Surrogate-model predictions

* rutile SnO2, Hf on Sn's site next to Na on Sn's site: surrogate HSE06 (remark: shallow levels aren't counted) energy of the -2/-3 transition above the valence band top 1.85 eV
* Al2O3, mobile interstitial W with charge +1, θ-phase: estimated r2SCAN long-range migration barrier 0.86 eV
* zinc-blende GaAs in F-43m, F substituting for As with one Na atom in place of a host Ga atom as its nearest neighbour: surrogate HSE06 (remark: shallow levels aren't counted) thermodynamic charge transition level (0/-2) from the valence band 1.22 eV
* monoclinic ZrO2 in P21/c, one B atom in place of a host Zr atom as a nearest neighbour of one C atom in place of a host O atom: ML-predicted HSE06 binding energy associated with B_Zr(-1) + C_O(-2) → B_Zr–C_O(-3) 0.53 eV
* HfSiO4 in I41/amd, interstitial Y atom in the +1 charge state, zircon-type: ML-estimated r2SCAN hopping barrier for long-range diffusion 0.32 eV
* 4H-SiC in P63mc, Ag_C-S_C pair: surrogate HSE06 (remark: shallow levels aren't counted) transition level below conduction band (+3/+2) 2.98 eV
* Ga2O3 in C2/m, interstitial Fe diffusion, β-phase, charge 0: ML-estimated HSE06 long-range migration barrier 0.24 eV
* bixbyite In2O3 in Ia-3, nearest-neighbor pair of an extra, interstitial C atom and Ge substituting for In: ML-predicted HSE06 complex binding energy, Ge_In(+1) + C_i(+4) → Ge_In–C_i(+5) -0.83 eV